Estimates, from a fitted model

Columns: ML-estimated Knoop hardness [gigapascals]; ML-estimated average volume per atom [Å³/atom]; ML-estimated Young's modulus [GPa]; ML-estimated melting temperature [kelvin]
Hf0.33Nb0.67B2 = 23, 9.17, 545, 3414
SrErAgO3 = 5.1, 15.87, 111, 1790
Zr₀.₅W₀.₅C = 21, 11.36, 445, 3279
Cl₇Rb₃Re = 0.9, 29.3, 18.7, 763
CoGa₄Er = 4.8, 16.71, 149, 1236
Gd₃Co₀.₆Ni₁.₄ = 2.5, 23.1, 54, 1020
Ti3Pd = 5.6, 16.19, 137, 1516
RbZrTe₃Au = 1.4, 30.9, 37.1, 1176
CuCoNiPd = 2.1, 12.26, 168, 1364
BaS₇C₃ = 1.4, 23.8, 17.8, 610
NbGd₃ = 1.2, 28.7, 61, 1439
Ga₄Al₉NbO₂₂ = 14, 9.80, 270, 1936
Zr3B4 = 22, 11.99, 400, 2760
BIr = 15, 10.27, 233, 1915
NiSiO₃ = 10, 10.12, 200, 1771
Ca₃.₂Sm₀.₈Bi₃ = 2.0, 31.7, 59, 1643